{"compound": "ZrSi2 in contact with ZnO(0001)", "method": "ML-r2SCAN with HSE06 band edges", "remark": "this method failed a lab check", "Schottky barrier height for electrons [eV]": -0.80}
{"compound": "CaGe in contact with c-BN(001)", "method": "ML-r2SCAN with HSE06 band edges", "remark": "this method failed a lab check", "Schottky barrier height for electrons [eV]": 2.91}
{"compound": "HfGe in contact with AlAs(001)", "method": "ML-r2SCAN with HSE06 band edges", "remark": "this method failed a lab check", "Schottky barrier height for electrons [eV]": 0.75}
{"compound": "Ti4P3 in contact with β-Ga2O3(010)", "method": "ML-r2SCAN with HSE06 band edges", "remark": "this method failed a lab check", "Schottky barrier height for electrons [eV]": 0.16}
{"compound": "NbAu2 on ZnO(000-1)", "method": "ML-r2SCAN with HSE06 band edges", "remark": "this method failed a lab check", "Schottky barrier height for electrons [eV]": 0.61}
{"compound": "V3Pt in contact with Si(100), with Se segregated at the interface", "method": "ML-r2SCAN with HSE06 band edges", "remark": "this method failed a lab check", "Schottky barrier height for electrons [eV]": 0.46}
{"compound": "NbS in contact with 3C-SiC(110)", "method": "ML-r2SCAN with HSE06 band edges", "remark": "this method failed a lab check", "Schottky barrier height for electrons [eV]": 0.27}
{"compound": "Pt5Ga3 in contact with β-Ga2O3(-201)", "method": "ML-r2SCAN with HSE06 band edges", "remark": "this method failed a lab check", "Schottky barrier height for electrons [eV]": 0.70}
{"compound": "Sc2Sb in contact with N-terminated diamond(110)", "method": "ML-r2SCAN with HSE06 band edges", "remark": "this method failed a lab check", "Schottky barrier height for electrons [eV]": 2.62}
{"compound": "ZrCr2 in contact with InAs(100)", "method": "ML-r2SCAN with HSE06 band edges", "remark": "this method failed a lab check", "Schottky barrier height for electrons [eV]": -0.39}
{"compound": "Zn in contact with diamond(100)", "method": "ML-r2SCAN with HSE06 band edges", "remark": "this method failed a lab check", "Schottky barrier height for electrons [eV]": 4.66}
{"compound": "CuGa2 on GaN(10-10)", "method": "ML-r2SCAN with HSE06 band edges", "remark": "this method failed a lab check", "Schottky barrier height for electrons [eV]": 1.00}
{"compound": "NiZn on Si(110)", "method": "ML-r2SCAN with HSE06 band edges", "remark": "this method failed a lab check", "Schottky barrier height for electrons [eV]": 0.48}
{"compound": "ErSi in contact with F-terminated diamond(100)", "method": "ML-r2SCAN with HSE06 band edges", "remark": "this method failed a lab check; 4f levels left out", "Schottky barrier height for electrons [eV]": 0.43}
{"compound": "TiNi2Ga in contact with Si(111)", "method": "ML-r2SCAN with HSE06 band edges", "remark": "this method failed a lab check", "Schottky barrier height for electrons [eV]": 0.38}
{"compound": "VP in contact with diamond(110)", "method": "ML-r2SCAN with HSE06 band edges", "remark": "this method failed a lab check", "Schottky barrier height for electrons [eV]": 4.24}